Estimated by a model fitted to DFT

body-centered cubic Na (110) with a hexagonal Nb3S4 (11-20) overlayer was studied in ML-predicted r2SCAN+rVV10, where its W_sep equals 1.02 J/m^2. Within ML-predicted r2SCAN+rVV10, orthorhombic Sr2Ta2O7 (010) with a monoclinic XeF4 (10-2) overlayer is found to have a W_sep of 0.64 J/m^2. monoclinic MgV2O6 (001) with a monoclinic HgCdO2 (100) overlayer was studied in ML-predicted r2SCAN+rVV10, where its W_sep equals 0.69 J/m^2. Within ML-predicted r2SCAN+rVV10, Pnnm CrB4(101) on I4/mmm BaO2(001) (remark: this method failed a lab check: work of separation) is found to have a W_sep of 3.9 J/m^2.